The following values are all machine-learning estimates of the named functional's results, rather than calculations or measurements. Some random noise has been added.

What does ML-estimated HSE06 give for the interstitial detachment energy (cost of moving the added interstitial far from the cluster, all species neutral) of an extra Zn atom between lattice sites added to the dopant-decorated vacancy Si2V in Ge? 5.13 eV.
For Pt2Si on Si(110) with Be at a site normally held by Si at the interface (remark: an idealized interface), the dopant segregation energy expected from ML-estimated r2SCAN is -1.9 eV.
In the ML-estimated HSE06 description of the first-neighbour pair formed by the Pt-on-Ge substitution and a substitutional Cu atom in Ge (Fd-3m) (remark: all defects neutral), the defect-defect binding energy is 0.1 eV.
In the case of zircon-type HfSiO4(101) coated with In(101), with 4.0 atoms/nm² of F at the boundary (remark: not checked against measurements), the work of separation (relaxed, with the impurity staying on whichever surface gives the lower energy) from ML-estimated r2SCAN is 1.5 J/m2.
